Estimates for ideal, clean interfaces

Task: estimate the estimated r2SCAN+rVV10 result for the ZrRu(100)/MgSiAs2(110) interface (remark: this method failed a lab check: work of separation).
Answer: work of separation 3.33 J m-2

Q: What does estimated r2SCAN+rVV10 give for the Pt2Ge(11-21)/PdHg(101) interface?
A: The work of separation is 2.47 J m-2.

Task: estimate the estimated r2SCAN+rVV10 result for Pnma BaCO3(001) on Pmn21 Cu2HgSiSe4(110).
Answer: work of separation 0.36 J m-2

Task: estimate the estimated r2SCAN+rVV10 result for the CoB(210)/TbMg(100) interface.
Answer: work of separation 3.58 J m-2

Task: estimate the estimated r2SCAN+rVV10 result for Ga(010) on a MoO2(010) substrate (remark: this method has passed no lab check, and failed one on pairs that react).
Answer: work of separation 1.36 J m-2

Q: What does estimated r2SCAN+rVV10 give for the IrO2(101)/ZrTe(10-11) interface?
A: The work of separation is 4.16 J m-2.

Task: estimate the estimated r2SCAN+rVV10 result for the Pd(110)/Cu(100) interface.
Answer: work of separation 3.41 J m-2

Task: estimate the estimated r2SCAN+rVV10 result for I4/mcm Nb5Ge3(110) on R-3m Pt2Te3(0001).
Answer: work of separation 1.86 J m-2